Surrogate-model predictions

cubic LaPt2 (110) deposited on tetragonal NiF2 (100) by surrogate r2SCAN+rVV10 (remark: this method failed a lab check: work of separation) -> work of separation (WoS) 1.33 J/m^2
Hf (0001)/molybdenum disilicide-type WSi2 (001) by surrogate r2SCAN+rVV10 (remark: this method has passed no lab check, and failed one on pairs that react) -> interfacial cleavage energy 4.31 J/m^2
tetragonal CoPt (001) deposited on tetragonal CdSiAs2 (110) by surrogate r2SCAN+rVV10 (remark: this method failed a lab check: work of separation) -> work of separation (WoS) 3.06 J/m^2
C15 YRh2 (111) deposited on cubic K2Pt (111) by surrogate r2SCAN+rVV10 (remark: this method failed a lab check: work of separation) -> work of separation (WoS) 1.63 J/m^2
cubic NbC (100) deposited on cubic ZrB12 (111) by surrogate r2SCAN+rVV10 -> work of separation (WoS) 2.96 J/m^2
NaTl-type LiGa (111) deposited on tetragonal ZrO2 (101) by surrogate r2SCAN+rVV10 (remark: this method failed a lab check: work of separation) -> work of separation (WoS) 0.84 J/m^2
MoSi2-type TaNi2 (112) deposited on cubic ScAs (100) by surrogate r2SCAN+rVV10 -> work of separation (WoS) 2.53 J/m^2
orthorhombic NiSi (111) deposited on trigonal TiSe2 (0001) by surrogate r2SCAN+rVV10 -> work of separation (WoS) 1.29 J/m^2
rhombohedral CaCO3 (10-11) deposited on orthorhombic Pb3O4 (110) by surrogate r2SCAN+rVV10 -> work of separation (WoS) 0.62 J/m^2
AgMg(110) on La-ended La2SiO5(010) (X1 oxyorthosilicate structure) by surrogate r2SCAN+rVV10 (remark: this method failed a lab check: a work of adhesion's change between two substrates) -> interfacial cleavage energy 0.89 J/m^2
Nb (110)/TaN-ended TaN (10−11) (tungsten carbide type) by surrogate r2SCAN+rVV10 (remark: this method has passed no lab check, and failed one on pairs that react) -> interfacial cleavage energy 4.58 J/m^2
cubic HfRu (100) deposited on zircon-type HfSiO4 (110) by surrogate r2SCAN+rVV10 (remark: this method failed a lab check: work of separation) -> work of separation (WoS) 2.08 J/m^2
CaCu5-type ThIr5 (0001) deposited on hexagonal MoC (10-10) by surrogate r2SCAN+rVV10 -> work of separation (WoS) 5.08 J/m^2
hexagonal Tm (10-11) deposited on orthorhombic YGe (001) by surrogate r2SCAN+rVV10 -> work of separation (WoS) 2.13 J/m^2
cubic ZrC (100) deposited on monoclinic ZrO2 (11-1) by surrogate r2SCAN+rVV10 (remark: this method failed a lab check: work of separation) -> work of separation (WoS) 1.32 J/m^2
Ni (001)/Sn-ended orthorhombic perovskite-type SrSnO3 (010) by surrogate r2SCAN+rVV10 (remark: this method failed a lab check: a work of adhesion's change between two substrates) -> interfacial cleavage energy 2.3 J/m^2